Rough figures, taken from calculations and perturbed at random

## zinc-blende gallium(III) phosphide, Zn hopping between interstitial positions, neutral
approximate hybrid DFT (HSE06) results
3D migration barrier: 0.71 eV

## Y2O3 (Ia-3), Cl migration by the vacancy mechanism, bixbyite, on O's site, paired with a vacancy of O, charge +1
approximate DFT (r2SCAN) results
remark: At the highest saddle the closed shell isn't the lowest electronic state; If the spin changes on the way, to 2 unpaired electrons, the barrier in r2SCAN could be as low as 2.29 eV
3D migration barrier: 2.3 eV